# Learned estimates of DFT results for known or invented materials

Within ML-r²SCAN, KNa2CuGe3Si (space group Pmn2_1) is found to have a ρ of 3.42 g cm⁻³.
Ni4PdAu (space group F-43m) was studied in ML-r²SCAN, where its ρ equals 11.9 g cm⁻³.